Predictions of a model fitted to DFT for materials that may not exist (not simulated directly):

ML-r2SCAN+rVV10 run on Al5As4P [P21], (001) surface finished: surface energy = 1.0 J/m2
ML-r2SCAN meta-GGA run on Mg₂Nd₄Ba₂SiO₁₂ (001) surface [No. 2], from the bulk band edges (remark: 4f levels left out) finished: valence band maximum below the vacuum level = 4.5 eV
ML-HSE06 hybrid DFT run on C₁₀H₈Cl₂I₂N₂Mn [No. 15] finished: predicted E_gap = 3.1 eV
ML-r2SCAN+rVV10 run on Na(OH)₂·H₂O [No. 26] (remark: without LO-TO splitting) finished: top zone-centre optical mode = 3775 cm⁻¹